Neural-network predictions (not simulated directly).

When GaN(101̄0) contacted by HfNi₂Ga is calculated with ML-DFT-r2SCAN, the specific interface energy γi is 0.7 J m⁻².

When BAs(001) contacted by ZrRu₂ is calculated with ML-DFT-r2SCAN, the specific interface energy γi is 0.6 J m⁻².

We ran ML-DFT-r2SCAN on SiGe(110) contacted by NbB₂ and found that its specific interface energy γi is 1.2 J m⁻².

When AlP(001) contacted by ScP is calculated with ML-DFT-r2SCAN, the specific interface energy γi is 1.1 J m⁻².